Estimates, from a fitted model

For each compound: ML-estimated energy gap [eV]; ML-estimated melting point T_m [K]; ML-estimated heat conductivity [W/(cm K)]
LiIn₃FeSe₆ | 1.38 1139 0.013
Pnma Cs2TeO4 | 4.14 1021 0.011
O7SbYb3 | 3.89 2284 0.024
Sr3Si4P6 | 1.56 1581 0.058
BH₆BrO₁₀ | 4.06 326 0.015
BaOs3ICl13 | 1.39 585 0.008
CoPt₃O₆ | 0.98 1502 0.09
CeHgAsO | 0.71 1514 0.016
K2Y3Cu0.96Ag0.04Se6 | 1.89 1446 0.014
Sr₃Fe₂WO₉ | 2.09 1936 0.034
Cs2K0.7Rb0.3InCl6 | 4.77 954 0.0062
Cu₂Sn₀.₄₆Si₀.₅₄S₃ | 1.56 1166 0.015
Na₂.₄Ce₁.₆Ga₄Si₁₉ | 0.53 1169 0.08
LiInGe2S6 | 3.03 1045 0.016
Bi₀.₉₈Dy₀.₀₂VO₄ | 2.56 1228 0.019
P4/nmm NdMgAsO | 2.00 2021 0.042
YHSe | 2.25 1776 0.050
CrN₂ | 1.01 1895 0.56
P6₃ Au₁₃S₁₇Br₃ | 1.56 749 0.010
ScH₁₀I₃O₁₄ | 4.42 584 0.010
CoCuS₂ | 0.62 1333 0.075
Na1.9Li0.1SO4 | 7.25 1068 0.018
Cs5P5S12 | 3.11 725 0.009
AgSn0.68Bi0.32Se2 | 0.57 927 0.0036
Zn₀.₃₇Mg₀.₆₃Ga₂O₄ | 4.88 1978 0.08
Sr₃Se₃S₈Cl | 2.29 851 0.009
ZnIrSeO₆ | 1.49 1052 0.046
BaLi3CoN3 | 1.13 1218 0.029
KSmGeSe₃.₄S₀.₆ | 2.27 1164 0.009
SrHf₀.₆₈Ti₀.₃₂O₃ | 3.75 2619 0.038
WO2.83F0.17 | 3.23 1478 0.039
Fe₀.₀₁Cr₁.₉₉O₃ | 3.19 2451 0.14